Predictions of a model fitted to DFT for real and hypothetical materials (not simulated directly)

[ML-r2SCAN+rVV10] Sr2ScGaN4O9 in #57: bulk modulus B0 = 74 GPa